Rough figures, taken from calculations and perturbed at random.

The approximate HSE06 value of the pairing energy for neutral pair from neutral constituents (positive if bound) for a vacancy–vacancy defect pair (Va_Zn–Va_Zn) in cubic ZnS (remark: v_Zn–v_Zn(0) can rearrange into a lower defect; v_Zn–v_Zn can rearrange into a lower defect) is 0.81 eV.
According to approximate HSE06, the pairing energy for neutral pair from neutral constituents (positive if bound) for a Si–Hf defect pair (Si_Zr–Hf_Zr) in m-ZrO₂ equals about 0.20 eV.
For a Mg–La defect pair (Mg_Hf–La_Zr) in ordered Hf₀.₅Zr₀.₅O₂ (No. 7, ordered arrangement of the alloy atoms) (remark: the host may rearrange around La_Zr–Mg_Hf(0); the host may rearrange around Mg_Hf(0)), the pairing energy for neutral pair from neutral constituents (positive if bound) expected from approximate HSE06 is about 1.72 eV.
Property: pairing energy for neutral pair from neutral constituents (positive if bound); system: a Zn–Sn defect pair (Zn_In–Sn_In) in InP; approximate HSE06 value: 1.70 eV.
For the pairing energy for neutral pair from neutral constituents (positive if bound) for B on Si's site next to Sn on Ge's site in zinc-blende SiGe (F-43m, an ordered alloy) (remark: B_Si–Sn_Ge(-1) can rearrange into a lower defect; B_Si(-1) can rearrange into a lower defect; Sn_Ge(0) can rearrange into a lower defect), the approximate HSE06 value is about 0.4 eV.
Within the approximate HSE06 approximation, the pairing energy for neutral pair from neutral constituents (positive if bound) for a vacancy–Al defect pair (Va_O–Al_Sc) in cubic Sc₂O₃ (No. 206) takes the value 0.17 eV.
The value we adopt for the approximate HSE06 pairing energy for neutral pair from neutral constituents (positive if bound) of Mg on Si's site next to interstitial F in alpha-quartz SiO2 (P3221) (remark: Mg_Si–F_i(0) can rearrange into a lower defect; Mg_Si–F_i can rearrange into a lower defect; the host may rearrange around Mg_Si(0); F_i can rearrange into a lower defect) is 1.55 eV.
The pairing energy for neutral pair from neutral constituents (positive if bound) for a P–P defect pair (P_Si–P_Si) in Si, according to approximate HSE06, is about -0.2 eV.
Property: pairing energy for neutral pair from neutral constituents (positive if bound); system: an As–As defect pair (As_Ga–As_Ga) in GaAs (remark: the host may rearrange around As_Ga–As_Ga(0)); approximate HSE06 value: 0.45 eV.
The pairing energy for neutral pair from neutral constituents (positive if bound) obtained with approximate HSE06 for a vacancy–N defect pair (Va_S–N_S) in tungstenite (WS₂) (No. 194) is 0.65 eV.
Modelling a F–Ga defect pair (Fᵢ–Ga_Si) in Si with approximate HSE06, one finds that the pairing energy for neutral pair from neutral constituents (positive if bound) is 2.3 eV.
Going by approximate HSE06, the pairing energy for neutral pair from neutral constituents (positive if bound) for Be on Ga's site next to C on As's site in zinc-blende GaAs (F-43m) should be about -0.51 eV.
For a H–Na defect pair (Hᵢ–Na_Cu) in cuprite (Cu₂O), the pairing energy for neutral pair from neutral constituents (positive if bound) expected from approximate HSE06 is 0.8 eV.
The short answer is that the approximate HSE06 pairing energy for neutral pair from neutral constituents (positive if bound) for Al on Ga's site next to Cl on O's site in beta-Ga2O3 (C2/m) is about 0.14 eV.
The approximate HSE06 number for the pairing energy for neutral pair from neutral constituents (positive if bound) of a Ta–N defect pair (Ta_Zr–N_O) in monoclinic ZrO₂ is about 3.73 eV.
